We used a machine-learned model to estimate what the named method would give for every value below; these are not calculations or measurements. Some random noise has been added.

For the binding energy (cost of moving the two defects far apart, all species neutral) of Ti occupying one Al site immediately neighbouring Pd substituting for Al in AlN, ML-predicted HSE06 yields 1.5 eV.
Evaluating the pairwise binding energy for the nearest-neighbour pair of an interstitial C atom and the S interstitial in InP (F-43m) (remark: all defects neutral) with ML-predicted HSE06 gives 1.6 eV.
The short answer is that the ML-predicted HSE06 complex binding energy (sum of the two neutral formation energies minus that of the neutral pair) for Cl substituting for O with S at an interstitial site as its nearest neighbour in rhombohedral LaAlO3 is about 3.2 eV.
The ML-predicted HSE06 pair binding strength (energy by which the neutral pair lies below its separate neutral constituents) for Se substituting for Te next to H at a site normally held by Te in zinc-blende ZnTe is about 0.64 eV.
Evaluating the neutral binding energy (referenced to the two isolated neutral defects, positive if pairing is favoured) for the nearest-neighbour pair of one Ti atom in place of a host In atom and the Sc_i defect in In2O3 with ML-predicted HSE06 gives -0.9 eV.
System: one Na atom in an interstitial position directly beside a single As atom replacing N in cubic BN; functional: ML-predicted HSE06; association energy (energy released on pairing, with all species neutral): 0.83 eV.
Using ML-predicted HSE06, we find that the neutral-state binding energy for the Sb-on-Zn substitution immediately neighbouring the Te vacancy in zinc-blende ZnTe is 2.2 eV.
At the ML-predicted HSE06 level, the neutral-state binding energy for the nearest-neighbour pair of a single Sb atom replacing Ti and an interstitial Ni atom in TiO2 (P42/mnm) is about 0.23 eV.
